Estimates, from a fitted model

# ML-estimated static dielectric constant ε_s; ML-estimated fundamental band gap [electron-volts]
HfN2.9716P0.2584 | 18 2.9
KCd2Ga3N7 | 12 2.0
BeAlSiO4.54S0.46H | 5.9 7.1
Ba3PbCdO6 | 19 2.3
calcium barium manganese oxide Ca0.8Ba0.2MnO3 | 36 1.6
KNaSi3SnH4O11 | 6.4 5.0
thallium ytterbium oxide TlYbO2 | 23 2.9
Ba2DyNbCe0.0054Nd0.0126O6.04 | 41 3.8